Estimates, from a fitted model

# ML-estimated band gap E_g [eV]; ML-estimated thermal conductivity [W/(m K)]; ML-estimated highest phonon frequency [meV]
ordered AlTe0.5S0.5 2.09 8.2 56
MnGeCu2O4 2.00 2.64 92
KBW2O8 3.66 2.45 160
P2/c Na3RuO4 1.15 3.56 80
Na0.9K0.1ScSe2O6 5.40 1.90 110
La0.3In0.7As 0.38 1.76 26
NaGaSi3Se8 2.83 0.86 61
rhombohedral CsLaSe2 (R-3m) 3.20 1.51 20
Ga1.78Sb0.22Se0.3 0.87 9.1 28
GaAs0.82Sb0.18 0.98 11.5 33
GaAs0.98Bi0.02 1.22 20.1 33
In0.4Bi0.6H3 2.31 1.85 270
Ge0.86Sn0.14S 1.50 0.94 42
Cs3InTe3 2.42 0.479 21
Na6CdCrCl11 3.08 0.91 39
MgC1.8Ni0.2 1.97 9.8 210